Estimates, from a fitted model

Columns: ML-estimated bulk modulus [GPa]; ML-estimated highest phonon frequency [cm⁻¹]; ML-estimated Debye temperature [kelvins]; ML-estimated linear thermal expansivity [ppm/°C]
YO6 | 27.9 1363 302 23.1
NaNiPO4 | 79 1118 557 14.3
CeBe3 | 85 653 452 10.3
AgGeNd | 84 199 294 13.6
NbHg3 | 101 173 194 16.1
CeAl9Fe2 | 107 418 463 13.2
YSbO4 | 158 762 469 7.5
Er2Co2Al0.99Pd0.01 | 95 317 270 11.8
ScAsO4 | 175 914 584 6.1
TaNiF7 | 27.0 727 301 19.4
F2 | 4.01 1108 157 44.1
Rb2CeV2O8 | 44.6 901 292 14.3
Nb2Te8S | 42.5 307 184 14.2
TbFeGe3 | 99 293 308 13.6
Ca2NiSi2O7 | 105 1031 506 9.7
HfGaCu | 127 248 327 11.3
PrMgS3 | 68 378 329 12.7
Sm1.97Bi0.03Ir2O7 | 199 656 396 7.2
Hf0.2Zr0.8Fe2 | 149 340 416 10.0
ScV2 | 105 303 276 7.9
MnGeO4 | 149 787 625 5.7
DySe | 84 180 217 13.2
CrWO5 | 81 1011 379 4.2
CeGeO4 | 171 760 438 5.9
AlBFeNi | 188 676 571 11.5
Nd2CdSi2 | 77 321 323 11.8
NaBi3Cl2O4 | 48.1 552 215 19.0
PrCrSb3 | 81 223 218 14.2
GdNO4 | 82 1316 350 15.4
La4.95Eu0.05Ti5O17.05 [P21/c] | 143 790 464 10.9
LiH12N4Cl | 16.2 3588 381 29.0
Ca3Cr2Si3S12 | 56 553 360 11.2